Crystal & Functional & Remark & Electron injection barrier [eV] \\
\hline
LaIr2/β-Ga2O3(001) contact & ML-r²SCAN with HSE06 band edges & this method failed a lab check & 0.21 \\
ScGa/4H-SiC(000-1) contact & ML-r²SCAN with HSE06 band edges & this method failed a lab check & 1.27 \\
Ni2Ge/ZnO(0001) contact & ML-r²SCAN with HSE06 band edges & this method failed a lab check & 0.18 \\
Ti2Ga/6H-SiC(000-1) contact & ML-r²SCAN with HSE06 band edges & this method failed a lab check & 0.66 \\
RhGe/diamond(111) contact & ML-r²SCAN with HSE06 band edges & this method failed a lab check & 4.35 \\
ErAs/Si(110) contact, with Ge segregation & ML-r²SCAN with HSE06 band edges & this method failed a lab check; 4f levels left out & 0.52 \\
Re on Si(001), with segregated Mg & ML-r²SCAN with HSE06 band edges & this method failed a lab check & 0.47 \\
Au5Sn on diamond(111) & ML-r²SCAN with HSE06 band edges & this method failed a lab check & 4.05 \\
LaGa2 on diamond(001) & ML-r²SCAN with HSE06 band edges & this method failed a lab check & 4.24 \\
Pt3Te4/O-terminated diamond(001) contact & ML-r²SCAN with HSE06 band edges & this method failed a lab check & 2.47 \\
BaSi/3C-SiC(001) contact & ML-r²SCAN with HSE06 band edges & this method failed a lab check & 0.41 \\
HfGa3/AlGaN2(000-1) contact & ML-r²SCAN with HSE06 band edges & this method failed a lab check & 1.67 \\
InBi/GaP(110) contact & ML-r²SCAN with HSE06 band edges & this method failed a lab check & 1.45 \\
Sc3RuC4 on GaP(110) & ML-r²SCAN with HSE06 band edges & this method failed a lab check & 1.04 \\
NbIr/diamond(111) contact & ML-r²SCAN with HSE06 band edges & this method failed a lab check & 4.14 \\
V4As3/ZnO(10-10) contact & ML-r²SCAN with HSE06 band edges & this method failed a lab check & -0.10 \\
Pt2Si on AlGaN2(000-1) & ML-r²SCAN with HSE06 band edges & this method failed a lab check & 2.02 \\
HfRh/O-terminated diamond(001) contact & ML-r²SCAN with HSE06 band edges & this method failed a lab check & 3.21 \\
Pt3Te4/Si(111) contact, with Ca segregation & ML-r²SCAN with HSE06 band edges & this method failed a lab check & 0.59 \\
Ta3Sn on O-terminated diamond(111) & ML-r²SCAN with HSE06 band edges & this method failed a lab check & 3.48 \\
ErSi/AlP(001) contact & ML-r²SCAN with HSE06 band edges & this method failed a lab check; 4f levels left out & 0.38 \\
Rh2Si/β-Ga2O3(-201) contact & ML-r²SCAN with HSE06 band edges & this method failed a lab check & 0.29 \\
HfB2/Ge(110) contact & ML-r²SCAN with HSE06 band edges & this method failed a lab check & 0.46 \\
CoSi/ZnO(0001) contact & ML-r²SCAN with HSE06 band edges & this method failed a lab check & -0.65 \\